Q: What does ML-r2SCAN+rVV10 with HSE06 band edges give for SrO (100) on La$_2$SiO$_5$ (010)?
A: The ΔE$_v$ (film relative to the substrate) is 1.00 eV.

Task: estimate the ML-r2SCAN+rVV10 with HSE06 band edges result for CdCN$_2$ (11$\bar{2}$0) on LiC (112).
Answer: ΔE$_v$ (film relative to the substrate) 1.50 eV

Task: estimate the ML-r2SCAN+rVV10 with HSE06 band edges result for Ba$_3$As$_2$O$_8$ (0001) on MoSe$_2$ (0001).
Answer: ΔE$_v$ (film relative to the substrate) -0.67 eV

Task: estimate the ML-r2SCAN+rVV10 with HSE06 band edges result for NaBr (110) on MoO$_3$ (100).
Answer: ΔE$_v$ (film relative to the substrate) 2.43 eV

Task: estimate the ML-r2SCAN+rVV10 with HSE06 band edges result for La$_3$TaO$_7$ (001) on CuGaS$_2$ (101), coincidence cell 2.
Answer: ΔE$_v$ (film relative to the substrate) -1.96 eV

Task: estimate the ML-r2SCAN+rVV10 with HSE06 band edges result for RbSmS$_2$ (0001) on GaP (111)B (remark: 4f levels left out).
Answer: ΔE$_v$ (film relative to the substrate) -1.09 eV

Q: What does ML-r2SCAN+rVV10 with HSE06 band edges give for As$_2$Se$_3$ (010) on GaAs (110)?
A: The ΔE$_v$ (film relative to the substrate) is -0.75 eV.

Q: What does ML-r2SCAN+rVV10 with HSE06 band edges give for La$_2$Zr$_2$O$_7$ (110) on Cu$_2$CdGeS$_4$ (010)?
A: The ΔE$_v$ (film relative to the substrate) is -1.64 eV.

Task: estimate the ML-r2SCAN+rVV10 with HSE06 band edges result for MgSiN$_2$ (100) on InSe (0001) [P6$_3$/mmc].
Answer: ΔE$_v$ (film relative to the substrate) -0.68 eV

Task: estimate the ML-r2SCAN+rVV10 with HSE06 band edges result for MgB$_4$ (100) on tetragonal ZrO$_2$ (001).
Answer: ΔE$_v$ (film relative to the substrate) 5.23 eV

Q: What does ML-r2SCAN+rVV10 with HSE06 band edges give for P63mc PbI2(0001) [4H polytype] on Pnma GeS(100)?
A: The ΔE$_v$ (film relative to the substrate) is -1.47 eV.

Task: estimate the ML-r2SCAN+rVV10 with HSE06 band edges result for HfS$_2$ (0001) on Rb$_2$PtC$_2$ (10$\bar{1}$0).
Answer: ΔE$_v$ (film relative to the substrate) -1.50 eV

Task: estimate the ML-r2SCAN+rVV10 with HSE06 band edges result for AlGaAs$_2$ (001) [zincblende (100)] on cubic CdSe (110).
Answer: ΔE$_v$ (film relative to the substrate) 0.81 eV

Q: What does ML-r2SCAN+rVV10 with HSE06 band edges give for BaSe (100) on In$_2$Si$_2$O$_7$ (110)?
A: The ΔE$_v$ (film relative to the substrate) is 2.62 eV.

Q: What does ML-r2SCAN+rVV10 with HSE06 band edges give for P4mm PbTiO3(100) on P42/mnm SnO2(100)?
A: The ΔE$_v$ (film relative to the substrate) is 1.50 eV.

Q: What does ML-r2SCAN+rVV10 with HSE06 band edges give for ZnF$_2$ (100) on BeSiN$_2$ (100)?
A: The ΔE$_v$ (film relative to the substrate) is -2.33 eV.

Q: What does ML-r2SCAN+rVV10 with HSE06 band edges give for P42/mbc PdSe(100) on P-4m2 InGaSb2(001) [zincblende (100)]?
A: The ΔE$_v$ (film relative to the substrate) is -0.74 eV.

Q: What does ML-r2SCAN+rVV10 with HSE06 band edges give for Cu$_2$SnS$_3$ (010) on La$_2$Si$_2$O$_7$ (011)?
A: The ΔE$_v$ (film relative to the substrate) is 2.13 eV.

Task: estimate the ML-r2SCAN+rVV10 with HSE06 band edges result for rhombohedral BaTiO$_3$ (11$\bar{2}$0) on monoclinic BiVO$_4$ (010).
Answer: ΔE$_v$ (film relative to the substrate) -0.21 eV

Q: What does ML-r2SCAN+rVV10 with HSE06 band edges give for CaNb$_2$O$_4$ (100) on La$_2$SiO$_5$ (100)?
A: The ΔE$_v$ (film relative to the substrate) is 3.76 eV.

Q: What does ML-r2SCAN+rVV10 with HSE06 band edges give for SrS$_2$ (112) on Zr$_3$GeO$_8$ (103)?
A: The ΔE$_v$ (film relative to the substrate) is 3.05 eV.

Q: What does ML-r2SCAN+rVV10 with HSE06 band edges give for CsCl (100) on SiO$_2$ (100) [P4$_1$2$_1$2]?
A: The ΔE$_v$ (film relative to the substrate) is 1.69 eV.

Task: estimate the ML-r2SCAN+rVV10 with HSE06 band edges result for P42/nmc ZrO2(100) on I4/m CsAgO(100).
Answer: ΔE$_v$ (film relative to the substrate) -1.15 eV

Task: estimate the ML-r2SCAN+rVV10 with HSE06 band edges result for La$_4$Ti$_3$O$_{12}$ (10$\bar{1}$4) on InP (100), coincidence cell 2.
Answer: ΔE$_v$ (film relative to the substrate) -2.73 eV

Task: estimate the ML-r2SCAN+rVV10 with HSE06 band edges result for I41/a CaWO4(001) on P42/nmc HfO2(100).
Answer: ΔE$_v$ (film relative to the substrate) -1.08 eV

Task: estimate the ML-r2SCAN+rVV10 with HSE06 band edges result for MgGeN$_2$ (010) on Ag$_2$ZnSnS$_4$ (110), coincidence cell 2.
Answer: ΔE$_v$ (film relative to the substrate) -1.00 eV

Q: What does ML-r2SCAN+rVV10 with HSE06 band edges give for SmSI (0001) on MgF$_2$ (100) (remark: 4f levels left out)?
A: The ΔE$_v$ (film relative to the substrate) is 4.95 eV.

Q: What does ML-r2SCAN+rVV10 with HSE06 band edges give for Pca21 HfO2(100) on Pnnm Bi2O2S(110)?
A: The ΔE$_v$ (film relative to the substrate) is -2.41 eV.

Q: What does ML-r2SCAN+rVV10 with HSE06 band edges give for TiS$_2$ (0001) on CuBSe$_2$ (101)?
A: The ΔE$_v$ (film relative to the substrate) is 0.11 eV.

Task: estimate the ML-r2SCAN+rVV10 with HSE06 band edges result for ZnSe (110) on trigonal La$_2$O$_3$ (0001).
Answer: ΔE$_v$ (film relative to the substrate) 1.46 eV

Q: What does ML-r2SCAN+rVV10 with HSE06 band edges give for P63/m LaBr3(10-10) on Pnma SrGd2O4(100), fit 2 (remark: 4f levels left out)?
A: The ΔE$_v$ (film relative to the substrate) is -1.36 eV.

Q: What does ML-r2SCAN+rVV10 with HSE06 band edges give for trigonal SiO$_2$ (10$\bar{1}$0) on K$_3$P (0001)?
A: The ΔE$_v$ (film relative to the substrate) is -5.03 eV.